Estimated by a model fitted to DFT

With ML-estimated r2SCAN+rVV10, we obtain for F-43m AlSb(110) on Pnma GeSe(100) an interfacial work of separation of 0.42 J m⁻².